Output of a DFT surrogate for materials that may not exist (not simulated directly)

ML-r²SCAN gives Au4Ba3Ge4 [Immm, no. 71] a ρ × λ (worst axis) of 37 ×10⁻¹⁶ Ω m². ML-r²SCAN gives Ba3PdAu2 [P4/mmm, no. 123] a ρ × λ (worst axis) of 18 ×10⁻¹⁶ Ω m².